Estimated by a model fitted to DFT

crystal, method, remark, work of separation [J m-2]
PrMg2(110) deposited on hexagonal MoTe2(0001), ML-r2SCAN+rVV10, this method failed a lab check: work of separation, 1.12
MoP(10-11) deposited on ZrNi3(10-10), ML-r2SCAN+rVV10, -, 4.44
P63/mmc Ta2GaC(0001) on P-3m1 CaMg2Bi2(10-11), ML-r2SCAN+rVV10, this method failed a lab check: work of separation, 1.76
PaN(100) deposited on tetragonal GeO2(100), ML-r2SCAN+rVV10, this method failed a lab check: work of separation, 2.74
Ta2Ni(101) deposited on TiSi2(111) [Fddd], ML-r2SCAN+rVV10, -, 5.4
Im-3 IrSb3(110) on P-43m Cu3VS4(110), ML-r2SCAN+rVV10, -, 1.18
Ta3B2(110) deposited on WB(001), ML-r2SCAN+rVV10, -, 5.43
Nb5N6(0001) deposited on NdSb(100), ML-r2SCAN+rVV10, -, 1.57
Mg2V2O7(001) deposited on Li3Sb(100), ML-r2SCAN+rVV10, -, 1.02
Pm-3m Ba3SnO(110) on Pm-3m SrTl(110), ML-r2SCAN+rVV10, -, 0.73
Li(110) in contact with ZrSiO4(100), ML-r2SCAN+rVV10, this method failed a lab check: a work of adhesion's change between two substrates, 1.25
Na(100) deposited on FeNi3(111), ML-r2SCAN+rVV10, -, 1.45
HfIr3(111) deposited on Cu(111), ML-r2SCAN+rVV10, -, 3.93
ScB2(11-20) deposited on CaWO4(001), ML-r2SCAN+rVV10, this method failed a lab check: work of separation, 1.02
wurtzite CuI(10-10) deposited on InN(0001)A, ML-r2SCAN+rVV10, -, 0.95
Cmcm ZrSi2(021) on Cmcm ScGe(010), ML-r2SCAN+rVV10, -, 2
Hf(10-10) deposited on hexagonal Co(10-10), ML-r2SCAN+rVV10, -, 4.45
BaTiF6(01-12) deposited on ferroelectric orthorhombic ZrO2(100), ML-r2SCAN+rVV10, -, 1.34
NaYS2(10-14) deposited on LiBr(100), ML-r2SCAN+rVV10, -, 0.74
I4/mcm Cr5B3(101) on Fm-3m Al(110), ML-r2SCAN+rVV10, -, 4.07
Al(110) deposited on SrGa4(112), ML-r2SCAN+rVV10, -, 1.33
TiAlN2(001) [rock salt (100)] deposited on B13C2(0001), ML-r2SCAN+rVV10, -, 2.88
Al(111) in contact with Nb2C(01−11), ML-r2SCAN+rVV10, "this method has passed no lab check, and failed one on pairs that react", 3.07
Pm-3m NiAl(110) on P-3m1 Ba3MgNb2O9(11-20), ML-r2SCAN+rVV10, this method failed a lab check: work of separation, 1.38
Be(0001) in contact with MoO2(−101), ML-r2SCAN+rVV10, "this method has passed no lab check, and failed one on pairs that react", 2.79
Ce(001) in contact with Ta-terminated Ta2AlC(0001), ML-r2SCAN+rVV10, "this method has passed no lab check, and failed one on pairs that react", 3.54
CaF2(111) deposited on Xe(111), ML-r2SCAN+rVV10, -, 0.15
P63/mcm Zr5Al3C(10-10) on I4/mmm Gd2BiO2(001), ML-r2SCAN+rVV10, -, 2.5
LaNbO4(110) deposited on AlGaN2(010) [wurtzite (10-10)], ML-r2SCAN+rVV10, -, 1.32
Fd-3m SrPd2(111) on F-43m BP(111)B, ML-r2SCAN+rVV10, this method failed a lab check: work of separation, 2.21
HfRu(100) deposited on La2SiO5(100), ML-r2SCAN+rVV10, this method failed a lab check: work of separation, 1.91
Hf5Ge3(10-10) deposited on WSe2(0001), ML-r2SCAN+rVV10, this method failed a lab check: work of separation, 1.37